Estimates for ideal, clean interfaces

Task: estimate the estimated r²SCAN+rVV10 result for P6/mmm LaCu2(10-11) on Fm-3m Au(100).
Answer: work of separation 2.7 J/m²

Task: estimate the estimated r²SCAN+rVV10 result for Ni3Sn4(001) on ZnAl2O4(100) (remark: this method failed a lab check: work of separation).
Answer: work of separation 1.5 J/m²

Q: What does estimated r²SCAN+rVV10 give for Zn(0001) on K3Sb(0001) (remark: this method failed a lab check: work of separation)?
A: The work of separation is 0.6 J/m².

Q: What does estimated r²SCAN+rVV10 give for P4/mmm TiAl(110) on F-43m CdTe(100) (remark: this method failed a lab check: work of separation)?
A: The work of separation is 1.46 J/m².

Q: What does estimated r²SCAN+rVV10 give for NaCl(100) on VFeSb(100)?
A: The work of separation is 0.71 J/m².

Task: estimate the estimated r²SCAN+rVV10 result for P-31m PbSb2O6(10-11) on P2/c InTaO4(010).
Answer: work of separation 1.39 J/m²

Task: estimate the estimated r²SCAN+rVV10 result for RbI(100) on SnF4(001).
Answer: work of separation 0.15 J/m²

Q: What does estimated r²SCAN+rVV10 give for Pa-3 SrN2O6(110) on I-42m Cu2HgGeS4(110)?
A: The work of separation is 0.33 J/m².

Task: estimate the estimated r²SCAN+rVV10 result for Au(001) on top of α-cristobalite-structured SiO2(001) (remark: this method failed a lab check: a work of adhesion's change between two substrates).
Answer: work of separation 1.21 J/m²

Q: What does estimated r²SCAN+rVV10 give for Be(0001) on BaNb4O6(001)?
A: The work of separation is 1.37 J/m².

Task: estimate the estimated r²SCAN+rVV10 result for Ni2Ge(100) on ZrPtGe(001).
Answer: work of separation 3.17 J/m²

Q: What does estimated r²SCAN+rVV10 give for Cu2CdSiTe4(001) on CuRhO2(01-12)?
A: The work of separation is 0.89 J/m².

Q: What does estimated r²SCAN+rVV10 give for P21/m Ir4Si5(001) on Pnnm FeP2(101) (remark: this method failed a lab check: work of separation)?
A: The work of separation is 2.93 J/m².

Task: estimate the estimated r²SCAN+rVV10 result for P213 CoSi(110) on Pnma YFeO3(100) (remark: this method failed a lab check: work of separation).
Answer: work of separation 1.82 J/m²

Task: estimate the estimated r²SCAN+rVV10 result for Ti(10-11) on YAg(110).
Answer: work of separation 2.79 J/m²

Task: estimate the estimated r²SCAN+rVV10 result for LaCuO2(01-12) on cubic ZrO2(111).
Answer: work of separation 0.94 J/m²

Task: estimate the estimated r²SCAN+rVV10 result for TiO2(110) (P42/mnm) on CaCN2(01-12).
Answer: work of separation 0.73 J/m²

Task: estimate the estimated r²SCAN+rVV10 result for Ni3Ge(100) on SrRuO3(010).
Answer: work of separation 3.73 J/m²

Q: What does estimated r²SCAN+rVV10 give for P63mc MoN(10-10) on Fm-3m Pt(111)?
A: The work of separation is 3.49 J/m².

Task: estimate the estimated r²SCAN+rVV10 result for YbSi2(11-20) on As2Te3(001) (remark: this method failed a lab check: work of separation).
Answer: work of separation 0.72 J/m²

Task: estimate the estimated r²SCAN+rVV10 result for CdAs2O6(10-10) on SrS(100).
Answer: work of separation 0.89 J/m²

Task: estimate the estimated r²SCAN+rVV10 result for ThSe(100) on MgAg(110).
Answer: work of separation 1.08 J/m²

Task: estimate the estimated r²SCAN+rVV10 result for BaF2(110) on Nd2O2S(0001).
Answer: work of separation 0.62 J/m²

Task: estimate the estimated r²SCAN+rVV10 result for CuAu3(110) on Mo(111).
Answer: work of separation 4.01 J/m²

Task: estimate the estimated r²SCAN+rVV10 result for Fm-3m Na2Se(111) on P-62m SrAs(10-10).
Answer: work of separation 0.57 J/m²

Q: What does estimated r²SCAN+rVV10 give for Ni(001) on Si-ended Mo3Si(110) (A15 structure) (remark: this method has passed no lab check, and failed one on pairs that react)?
A: The work of separation is 4.26 J/m².

Q: What does estimated r²SCAN+rVV10 give for RuSb2(110) on Cu3TaS4(110)?
A: The work of separation is 0.78 J/m².

Q: What does estimated r²SCAN+rVV10 give for MoB(001) on Bi2Te2Se(0001) (remark: this method failed a lab check: work of separation)?
A: The work of separation is 0.77 J/m².

Q: What does estimated r²SCAN+rVV10 give for YB4(100) on Mo(110)?
A: The work of separation is 3.13 J/m².

Q: What does estimated r²SCAN+rVV10 give for SrAg5(0001) on SiO2(101) (I-42d) (remark: this method failed a lab check: work of separation)?
A: The work of separation is 2.16 J/m².

Q: What does estimated r²SCAN+rVV10 give for Pnnm Ti2Se(010) on Cmcm BaCu4S3(010) (remark: this method failed a lab check: work of separation)?
A: The work of separation is 1.38 J/m².

Q: What does estimated r²SCAN+rVV10 give for Ag(100) on LiF(100) (remark: this method failed a lab check: work of separation)?
A: The work of separation is 0.45 J/m².